Learned estimates of DFT results for real and hypothetical materials

compound	space group	method	birefringence at a wavelength of 589 nm
monoclinic C8H16N2O2S2	P21/c	ML-r²SCAN+rVV10 shifted to the HSE06 gap	0.206
monoclinic Na2Tl2PbCl6	C2/m	ML-r²SCAN+rVV10 shifted to the HSE06 gap	0.066
triclinic K2F5	P-1	ML-r²SCAN shifted to the HSE06 gap	0.61
Zn2AlP(SeH)12	P-3	ML-r²SCAN+rVV10 shifted to the HSE06 gap	0.080
rhombohedral C13H7F4N	R-3	ML-r²SCAN+rVV10 shifted to the HSE06 gap	0.51
tetragonal SiH5BrN6	P-42m	ML-r²SCAN+rVV10 shifted to the HSE06 gap	0.088
Ti3Mn2Si4O14	C2/c	ML-r²SCAN+U shifted to the HSE06 gap	0.164
monoclinic PdZnNiF6	C2/c	ML-r²SCAN+U shifted to the HSE06 gap	0.0248
orthorhombic Sr3GaP3	Cmce	ML-r²SCAN shifted to the HSE06 gap	0.192
rhombohedral BaMn(SiO3)2	R-3	ML-r²SCAN+U shifted to the HSE06 gap	0.0135
tetragonal Na2NdCeO2Se2	P4mm	ML-r²SCAN shifted to the HSE06 gap	0.068
tetragonal ordered K2Se0.5S0.5	P4/mmm	ML-r²SCAN+rVV10 shifted to the HSE06 gap	0.0032
monoclinic CsLa(NH2)4	C2/c	ML-r²SCAN shifted to the HSE06 gap	0.044
monoclinic Zn2Co3ZrO8	C2/m	ML-r²SCAN+U shifted to the HSE06 gap	0.251
trigonal Y8Si7Te3PbSe21	P-31m	ML-r²SCAN+rVV10 shifted to the HSE06 gap	0.181
GdLu2H3O3	Pnma	ML-r²SCAN shifted to the HSE06 gap	0.045
monoclinic Sn2TeSe2	Cc	ML-r²SCAN+rVV10 shifted to the HSE06 gap	0.69
rhombohedral CsTlAl2Cl8	R-3	ML-r²SCAN+rVV10 shifted to the HSE06 gap	0.0045
Bi16Sc15TaO48	R3	ML-r²SCAN shifted to the HSE06 gap	0.091
NaAcCr2O8	I-4	ML-r²SCAN shifted to the HSE06 gap	0.058
Li2LuInCl6	R-3	ML-r²SCAN+rVV10 shifted to the HSE06 gap	0.0195
trigonal K2Li4UO6	P-3m1	ML-r²SCAN shifted to the HSE06 gap	0.025
Ca2Y2Al2As4Se2S11	P-1	ML-r²SCAN shifted to the HSE06 gap	0.36
orthorhombic Rb2Te5	P212121	ML-r²SCAN+rVV10 shifted to the HSE06 gap	1.22
monoclinic CsScAs2Se2O5	C2	ML-r²SCAN+rVV10 shifted to the HSE06 gap	0.200
orthorhombic ordered In0.5Ga0.5PS4	P222	ML-r²SCAN+rVV10 shifted to the HSE06 gap	0.112
triclinic CsAg2FeF8	P-1	ML-r²SCAN+U shifted to the HSE06 gap	0.35
orthorhombic Na2Mn(SO4)F3	Pbcn	ML-r²SCAN+U shifted to the HSE06 gap	0.061
rhombohedral ordered Cs0.5Li0.5PbCl3	R3	ML-r²SCAN shifted to the HSE06 gap+SOC	0.044
tetragonal Cs2TlCa2Cl7	I4/mmm	ML-r²SCAN+rVV10 shifted to the HSE06 gap	0.0067
tetragonal ordered Ba0.25Ca0.75S	P4/mmm	ML-r²SCAN+rVV10 shifted to the HSE06 gap	0.0094
tetragonal C24H20AlCl4Bi	I-4	ML-r²SCAN+rVV10 shifted to the HSE06 gap	0.050